Surrogate-model predictions

{"compound": "Al(111) [Fm-3m] with a Bi2Ru2O7(111) [Fd-3m] overlayer", "method": "ML-predicted r2SCAN+rVV10", "work of separation [J m-2]": 3.29}